# ML estimates (not calculations)

According to ML-r²SCAN+rVV10, ZrSi2S6 [P-3m1] has a predicted bandgap energy of 1.0 eV.

According to ML-r²SCAN+U, SrZrMn2Pt3O11 [R-3m, No. 166] has a predicted bandgap energy of 0.9 eV.

At the ML-r²SCAN+rVV10 level, AgAuHg [I-42m, No. 121] shows a predicted bandgap energy of 0.0 eV.

According to ML-r²SCAN+rVV10, Ca5N3 [C2/c, No. 15] has a predicted bandgap energy of 0.0 eV.